Ta0.1Nb0.9C0.964 has an ML-estimated bulk modulus B of 305 GPa.
AgF₇Mg₂Sr has an ML-estimated bulk modulus B of 74 GPa.
FeVBe has an ML-estimated bulk modulus B of 139 GPa.
Ge₅Au₁₁ has an ML-estimated bulk modulus B of 109 GPa.